1. amorphous silicon niobium oxide (Si$_{0.58}$Nb$_{0.42}$O$_{2.21}$): ML-r2SCAN+rVV10 (remark: a learned potential made the glass) ρ 3.0 g/cc
2. amorphous gallium silicon oxide (Ga$_{0.69}$Si$_{0.31}$O$_{1.655}$): ML-r2SCAN+rVV10 (remark: a learned potential made the glass) ρ 4.1 g/cc
3. amorphous boron silicon niobium magnesium oxide (B$_{0.49}$Si$_{0.28}$Nb$_{0.19}$Mg$_{0.04}$O$_{1.81}$): ML-r2SCAN+rVV10 (remark: a learned potential made the glass) ρ 2.6 g/cc
4. Fe-B-Al-Cr amorphous alloy (15 at.% B, 14 at.% Al and 5 at.% Cr, balance Fe): ML-DFT-r2SCAN (remark: a learned potential made the glass) ρ 6.6 g/cc
5. a-GaScSiSrON (17.6 at.% Ga, 12.3 at.% Sc, 7 at.% Si, 4.1 at.% Sr, 51.4 at.% O and 7.7 at.% N): ML-r2SCAN+rVV10 (remark: a learned potential made the glass) ρ 4.2 g/cc
6. amorphous titanium aluminum germanium oxide (Ti$_{0.69}$Al$_{0.24}$Ge$_{0.07}$O$_{1.88}$): ML-r2SCAN+rVV10 (remark: a learned potential made the glass) ρ 3.8 g/cc
7. Fe-B-Co-Ta amorphous alloy (33 at.% B, 28 at.% Co and 5 at.% Ta, balance Fe): ML-DFT-r2SCAN (remark: a learned potential made the glass) ρ 8.3 g/cc
8. a-LaScON (23.3 at.% La, 21.5 at.% Sc, 31.5 at.% O and 23.8 at.% N): ML-r2SCAN+rVV10 (remark: a learned potential made the glass) ρ 5.3 g/cc
9. amorphous titanium tellurium bismuth oxide (Ti$_{0.39}$Te$_{0.33}$Bi$_{0.28}$O$_{1.86}$): ML-r2SCAN+rVV10 (remark: a learned potential made the glass) ρ 5.9 g/cc
10. Co-P-Mo amorphous alloy (27 at.% P and 15 at.% Mo, balance Co): ML-DFT-r2SCAN (remark: a learned potential made the glass) ρ 8.1 g/cc
11. amorphous yttrium aluminum lithium bismuth oxide (Y$_{0.52}$Al$_{0.19}$Li$_{0.17}$Bi$_{0.12}$O$_{1.33}$): ML-r2SCAN+rVV10 (remark: a learned potential made the glass) ρ 5.1 g/cc
12. amorphous zirconium niobium silicon oxide (Zr$_{0.47}$Nb$_{0.3}$Si$_{0.23}$O$_{2.15}$): ML-r2SCAN+rVV10 (remark: a learned potential made the glass) ρ 4.4 g/cc
13. a-Se-Al-S-Te (30 at.% Al, 23 at.% S and 16 at.% Te, balance Se): ML-r2SCAN+rVV10 (remark: a learned potential made the glass) ρ 3.9 g/cc
14. amorphous W25Sb20Te26Se29: ML-r2SCAN+rVV10 (remark: a learned potential made the glass) ρ 7.1 g/cc
15. a-Al-Zr-O (cation ratio Al:Zr = 92:8): ML-r2SCAN+rVV10 (remark: a learned potential made the glass) ρ 3.4 g/cc
16. amorphous titanium barium oxide (Ti$_{0.6}$Ba$_{0.4}$O$_{1.6}$): ML-r2SCAN+rVV10 (remark: a learned potential made the glass) ρ 4.5 g/cc